Surrogate-model predictions

compound	space group	system	functional	result
wurtzite AlN	P6_3mc, hexagonal	chlorine–oxygen complex (Cl_{N}–O_{N})	estimated HSE06	binding energy (positive if they attract) (Cl_N(+2) + O_N(+1) → Cl_N–O_N(+3)) -0.94 eV
wurtzite GaN	P63mc	Ca on Ga's site next to interstitial Ni	estimated HSE06	binding energy (positive if they attract) (Fermi level at the conduction band's bottom) 0.33 eV
quartz (SiO2)	P3_221, trigonal	calcium–tellurium complex (Ca_{Si}–Te_{O})	ML-estimated HSE06	binding energy (positive if they attract) (between neutral defects) 4.7 eV
bixbyite Y2O3	-	cadmium–lithium complex (Cd_{Y}–Li_{i})	ML-predicted HSE06	binding energy (positive if they attract) (between neutral defects) 5.09 eV
cubic Sc2O3	Ia-3	Al on Sc's site next to Mn on Sc's site	estimated HSE06	binding energy (positive if they attract) (Al_Sc(0) + Mn_Sc(-1) → Al_Sc–Mn_Sc(-1)) 0.14 eV
wurtzite BeO	P63mc	Si on Be's site next to interstitial F	ML-HSE06	binding energy (positive if they attract) (between neutral defects) 5.09 eV
2H-WSe2	-	magnesium–iron complex (Mg_{W}–Fe_{i})	ML-predicted HSE06	binding energy (positive if they attract) (Mg_W(-2) + Fe_i(+1) → Mg_W–Fe_i(-1)) 2.01 eV
zinc-blende ZnSe	F-43m	Ca on Zn's site next to interstitial Cr	estimated HSE06	binding energy (positive if they attract) (Fermi level at the conduction band's bottom) 0.17 eV
hafnon (HfSiO4)	-	beryllium–iron complex (Be_{Si}–Fe_{Hf})	estimated HSE06	binding energy (positive if they attract) (Fermi level at the valence band's top) -0.04 eV
β-Si3N4	P63/m	Na on Si's site next to Zr on Si's site	ML-predicted HSE06	binding energy (positive if they attract) (Fermi level at mid-gap) 0.33 eV
corundum (Al2O3)	-	beryllium–vacancy complex (Be_{Al}–Va_{O})	surrogate HSE06	binding energy (positive if they attract) (Be_Al(0) + v_O(+2) → Be_Al–v_O(+2)) 1.25 eV
diamond-cubic Ge	-	aluminum–chlorine complex (Al_{Ge}–Cl_{i})	surrogate HSE06	binding energy (positive if they attract) (Al_Ge(-1) + Cl_i(+1) → Al_Ge–Cl_i(0)) 0.9 eV
zinc-blende CdTe	F-43m, cubic	carbon–nitrogen complex (C_{Cd}–N_{i})	ML-predicted HSE06	binding energy (positive if they attract) (Fermi level at the valence band's top) 0.57 eV
4H-SiC	-	fluorine–fluorine complex (F_{C}–F_{C})	ML-predicted HSE06	binding energy (positive if they attract) (F_C(-1) + F_C(0) → F_C–F_C(-1)) 2.27 eV
bixbyite In2O3	Ia-3, cubic	cadmium–fluorine complex (Cd_{In}–F_{i})	surrogate HSE06	binding energy (positive if they attract) (Cd_In(-1) + F_i(-1) → Cd_In–F_i(-2)) -0.3 eV
monoclinic ZrO2	-	boron–lithium complex (B_{Zr}–Li_{Zr})	ML-HSE06	binding energy (positive if they attract) (B_Zr(-1) + Li_Zr(-3) → B_Zr–Li_Zr(-4)) 0.13 eV
HfO2	Pca21	Be on Hf's site next to interstitial F	ML-predicted HSE06	binding energy (positive if they attract) (between neutral defects) 1.84 eV
diamond cubic Si	Fd-3m, cubic	chromium–hydrogen complex (Cr_{Si}–H_{i})	ML-HSE06	binding energy (positive if they attract) (Cr_Si(0) + H_i(0) → Cr_Si–H_i(0)) 1.2 eV
InGaZnO4	P2/m, monoclinic	phosphorus–tin complex (P_{Ga}–Sn_{Ga}), an ordered alloy	estimated HSE06	binding energy (positive if they attract) (Fermi level at mid-gap) -0.64 eV
α-quartz GeO2	-	copper–silicon complex (Cu_{Ge}–Si_{Ge})	ML-estimated HSE06	binding energy (positive if they attract) (Cu_Ge(+1) + Si_Ge(0) → Cu_Ge–Si_Ge(+1)) 0.36 eV
beta-Ga2O3	C2/m	Lu on Ga's site next to N on O's site	ML-HSE06	binding energy (positive if they attract) (Lu_Ga(0) + N_O(+2) → Lu_Ga–N_O(+2)) -0.37 eV
wurtzite ZnO	P6_3mc, hexagonal	fluorine–nitrogen complex (F_{O}–N_{O})	estimated HSE06	binding energy (positive if they attract) (between neutral defects) 1.72 eV
HfZrO4	Pc, monoclinic	silver–aluminum complex (Ag_{Zr}–Al_{Zr}), an ordered alloy	ML-HSE06	binding energy (positive if they attract) (between neutral defects) 1.3 eV
Si2N2O	Cmc2_1, orthorhombic	lanthanum–nitrogen complex (La_{Si}–N_{i})	surrogate HSE06	binding energy (positive if they attract) (Fermi level at the valence band's top) 1.02 eV
rutile SnO2	-	carbon–chromium complex (C_{O}–Cr_{i})	ML-HSE06	binding energy (positive if they attract) (between neutral defects) 2.7 eV
h-BN	P63/mmc	Cu on B's site next to a vacancy of B	estimated HSE06	binding energy (positive if they attract) (between neutral defects) 3.26 eV
zinc-blende AlAs	-	lithium–chlorine complex (Li_{Al}–Cl_{i})	surrogate HSE06	binding energy (positive if they attract) (Li_Al(-2) + Cl_i(-1) → Li_Al–Cl_i(-3)) -0.16 eV
zinc-blende InP	F-43m, cubic	vacancy–fluorine complex (Va_{P}–F_{i})	ML-HSE06	binding energy (positive if they attract) (Fermi level at the conduction band's bottom) 0.83 eV
zinc-blende GaP	F-43m	Al on Ga's site next to interstitial Cl	ML-estimated HSE06	binding energy (positive if they attract) (between neutral defects) 0.3 eV
diamond (C)	-	indium–nitrogen complex (In_{C}–N_{i})	estimated HSE06	binding energy (positive if they attract) (between neutral defects) 2.93 eV
zinc-blende ZnS	-	tantalum–zirconium complex (Ta_{Zn}–Zr_{Zn})	estimated HSE06	binding energy (positive if they attract) (between neutral defects) 0.52 eV
MgO	Fm-3m, cubic	sodium–fluorine complex (Na_{Mg}–F_{i})	surrogate HSE06	binding energy (positive if they attract) (between neutral defects) 1.49 eV